Machine-learning estimates, not calculations

| Compound | Space group | Case | Functional | Result |
|---|---|---|---|---|
| SiC | - | interstitial Ni atom with charge +2, 3C | estimated r2SCAN | migration barrier 2.84 eV |
| Si | - | mobile interstitial Ti [+2], diamond-cubic | ML-r2SCAN | migration barrier 1.5 eV |
| HfO2 | Pca21 | -5 state of In_Hf + V_Hf complex, polar orthorhombic | estimated r2SCAN | migration barrier 2.37 eV |
| zinc-blende GaSb | - | +2 state of Zr on interstitial sites | ML-predicted r2SCAN | hopping barrier for long-range diffusion 1.52 eV |